NaRu(SO4)2 (C2/m); ML-r²SCAN; vibrational free energy at 298 K 66 meV per atom